amorphous 62Bi₂O₃·38Ta₂O₅
functional: ML-r2SCAN with HSE06's shift
remark: a learned potential made the glass; this method failed a lab check
estimated Tauc gap: 3.8 eV

amorphous 75ZrO₂·19SrO·6HfO₂
functional: ML-r2SCAN with HSE06's shift
remark: a learned potential made the glass; this method failed a lab check
estimated Tauc gap: 5.2 eV

amorphous Ag15Te66Se19
functional: ML-r2SCAN with HSE06's shift
remark: a learned potential made the glass; this method failed a lab check
estimated Tauc gap: 0.4 eV

a-Ag₂₆As₁₂P₁₀Se₅₂
functional: ML-r2SCAN with HSE06's shift
remark: a learned potential made the glass; this method failed a lab check
estimated Tauc gap: 1.1 eV

a-Ca₀.₆₆Ta₀.₃₄O₀.₇₇₁N₀.₄₉₃
functional: ML-r2SCAN with HSE06's shift
remark: a learned potential made the glass; this method failed a lab check
estimated Tauc gap: 3.7 eV

amorphous Nb65Si18Fe11La6 oxide
functional: ML-r2SCAN with HSE06's shift
remark: a learned potential made the glass; this method failed a lab check
estimated Tauc gap: 4.2 eV

amorphous Si54Ca30Y16 oxynitride with 33% N
functional: ML-r2SCAN with HSE06's shift
remark: a learned potential made the glass; this method failed a lab check
estimated Tauc gap: 4.8 eV

amorphous Se63Ca37 oxide
functional: ML-r2SCAN with HSE06's shift
remark: a learned potential made the glass; this method failed a lab check
estimated Tauc gap: 4.7 eV

amorphous 34.5Al₂O₃·47.5HfO₂·9.4Ta₂O₅·8.6TiO₂
functional: ML-r2SCAN with HSE06's shift
remark: a learned potential made the glass; this method failed a lab check
estimated Tauc gap: 4.5 eV

amorphous Hf39Sr38Al23 oxide
functional: ML-r2SCAN with HSE06's shift
remark: a learned potential made the glass; this method failed a lab check
estimated Tauc gap: 5.5 eV

amorphous 56.2Al₂O₃·43.8TiO₂
functional: ML-r2SCAN with HSE06's shift
remark: a learned potential made the glass; this method failed a lab check
estimated Tauc gap: 4.3 eV

a-Ge₀.₆₇Mg₀.₃₃O₁.₄₇₇N₀.₁₂₈
functional: ML-r2SCAN with HSE06's shift
remark: a learned potential made the glass; this method failed a lab check
estimated Tauc gap: 4.0 eV

a-Sb₃₂Se₅₀S₁₈
functional: ML-r2SCAN with HSE06's shift
remark: a learned potential made the glass; this method failed a lab check
estimated Tauc gap: 1.3 eV

amorphous As17Se41Te39S3
functional: ML-r2SCAN with HSE06's shift
remark: a learned potential made the glass; this method failed a lab check
estimated Tauc gap: 0.9 eV

amorphous 70.9Y₂O₃·29.1SrO
functional: ML-r2SCAN with HSE06's shift
remark: a learned potential made the glass; this method failed a lab check
estimated Tauc gap: 5.0 eV

a-Al₀.₈B₀.₁₅Mg₀.₀₅O₀.₈N₀.₄₅
functional: ML-r2SCAN with HSE06's shift
remark: a learned potential made the glass; this method failed a lab check
estimated Tauc gap: 4.7 eV